Y2Co2GdB6 (space group I4/mmm) by ML-r²SCAN → room-temperature resistivity 37.5 μΩ-cm
CuGe (space group Pnma) by ML-r²SCAN → room-temperature resistivity 11.8 μΩ-cm
Ba3Rh4Sn4 intermetallic (space group I-43m, cubic) by ML-r²SCAN → room-temperature resistivity 82 μΩ-cm
TmCu4Be intermetallic (space group R3m, rhombohedral) by ML-PBEsol+SOC → room-temperature resistivity 20.6 μΩ-cm